Machine-learning estimates, not calculations

Calculations on the Ag_{Si}-Beᵢ complex in Si with ML-HSE06 yield a binding energy for Ag_{Si}⁰ + Beᵢ⁰ ⇌ (Ag_{Si}–Beᵢ)⁰ (> 0 is attractive) of 1.58 eV.
With ML-HSE06, we obtain for the Cd_{Zr}-Ti_{Zr} complex in monoclinic ZrO₂ (P2₁/c, no. 14) (remark: shallow levels aren't counted) a (-/2-) defect level above the top of the valence band of 1.19 eV.
With ML-estimated HSE06, we obtain for the Hf_{Ga}-Mnᵢ complex in GaN a binding energy for E_F at the VBM (> 0 is attractive) of -1.43 eV.
With ML-HSE06, we obtain for the Lu–vacancy pair moving on the C sublattice in 3C-SiC (singly positive) a migration barrier of 6.68 eV.